According to ML-r²SCAN, RbSbB₂O₆ (No. 31) (temperature: 300) has a direction-averaged phonon thermal conductivity of the isotopically pure crystal at 300 K from the Boltzmann transport equation with r2SCAN of 1.98 W m⁻¹ K⁻¹.
According to ML-r²SCAN, MgSnO₃ (210) (No. 62) has a surface energy γ of 1.54 J/m².
According to ML-r2SCAN+rVV10, a-Al₀.₄₅Ge₀.₄Si₀.₁₅O₁.₇₈ (remark: a learned potential made the glass) has an energy of formation of -2.50 eV atom⁻¹.
At the ML-r2SCAN+rVV10 with HSE06 band edges level, a SrIn₂P₂(0001)/Ag₂SO₄(001) heterostructure shows a valence band offset of the film with respect to the substrate of 1.95 eV.
According to ML-r2SCAN+rVV10, Ca₂O (No. 71) has a predicted bandgap of 0.00 eV.
According to ML-r²SCAN, K₄Cu₆Mg₂As₄C₁₃ (110) (No. 121) has a VBM depth below vacuum of 3.31 eV.
At the ML-r²SCAN level, Nb₀.₅₈Ti₀.₂₆Mg₀.₁₆ amorphous alloy (remark: a learned potential made the glass; the modulus is about 15% above a fully relaxed glass's) shows a Young's modulus E of 86 GPa.
At the ML-HSE level, SrTiOF4 (Pbcm) shows a static dielectric constant ε0 of 14.9.
According to ML-RPBE, MnPd₄Hf (001) (No. 11) has a RPBE-calculated adsorption energy E_ads for CO of -0.91 eV.
According to ML-r²SCAN, the (20-3) surface of Zr6Np2P (C2/m) has a surface energy γ of 1.61 J/m².
At the ML-r²SCAN level, HfTiAl (202̄3) (No. 194) shows an E_vac − EF of 3.88 eV.
At the ML-r2SCAN+rVV10 with HSE06 band edges level, P-3m1 Sb2Te(0001) on I-42d CuGaS2(101) (remark: this method failed a lab check) shows an n-type Schottky barrier of 1.20 eV.